Output of a DFT surrogate for possibly hypothetical materials (not calculations)

ML-r²SCAN gives BaRuSn3 [No. 107] an absorption cross section per unit volume of a small sphere in water from 400 to 700 nm of 18 μm²/μm³.
ML-HSE06 gives Be2CrSbO6 [No. 14] an electronic polarisability of 11 Å³ per formula unit.
ML-r²SCAN gives ordered Ba0.5Sr0.5CuP [No. 164] an imaginary dielectric function ε2 (interband only) at 5 eV of 6.8.
ML-r²SCAN gives NiPt2Al [No. 156] a vm of 2.6 km/s.
ML-r²SCAN+U+rVV10 predicts that Li2CrBr6 [No. 2] has a resistivity–mean free path product along the best axis of 61 ×10⁻¹⁶ Ω m².
ML-r²SCAN gives CaMg2Ga2N4 [Cm] (at 300 K) a κph with boundary scattering for 100 nm grains of 6 W m-1 K-1.
ML-r²SCAN predicts that ordered Sr0.5Ca0.5AuGe [No. 99] has an imaginary dielectric function ε2 (interband only) at 1 eV of 18.
ML-r²SCAN+U gives U2NpO6 [No. 164] a separation of the two highest valence bands in the VBM spin channel of 0.05 eV.
ML-r²SCAN gives GaNi2ZnC [P4/mmm] an imaginary permittivity ε″ at 633 nm of 14.
ML-r²SCAN+rVV10 predicts that P63/mmc K3Sb(10-10) on P42/mnm IrO2(110) has a minimum distance across the interface d_min of 2.5 angstrom.
ML-r²SCAN+rVV10 gives Fr2Pt3S4 [Fmmm] (at 300 K) a median mean free path (MFP) of heat-conducting phonons of 17 nm.
ML-r²SCAN+rVV10 gives Na3Ag3SeS5 [No. 189] a modulus of hydrostatic compression of 38 GPa.
ML-r²SCAN+rVV10 shifted to the HSE06 gap gives TlFeBr6 [No. 158] a direct absorption edge (α = 1 μm⁻¹) of 2.0 eV.
ML-r²SCAN gives ZnBe4Te5 [No. 82] a volume per atom of 24 Å³/atom.
ML-r²SCAN+U predicts that Sr7Zn4Re6O21 [No. 69] has an energy of the lowest non-ferromagnetic order relative to the ferromagnetic state of -127 meV per magnetic atom.
ML-r²SCAN+rVV10 shifted to the HSE06 gap predicts that C30H36Cl4Mn2O6 [No. 2] has a direct absorption edge (α = 10 μm⁻¹) of 5.5 eV.